Within ML-DFT (r2SCAN), tetragonal Pd<sub>5</sub>BeS (space group P4/mmm, No. 123) is found to have a reflectivity (550 nm) of 60 %.